ML-r2SCAN gives the (10-10) surface plane of FePdTb (space group P-62m, hexagonal) a surface energy of 1.42 J/m2.

ML-r²SCAN+U gives the (1 1 0) surface plane of CoF3 (space group Pm-3m, cubic) a surface energy of 0.66 J/m2.